Within ML-r²SCAN, V_{O}^× in manganese iron iridium oxide (MnFe2IrO6) in R3 (O-rich) is found to have an E_f of 3.5 eV.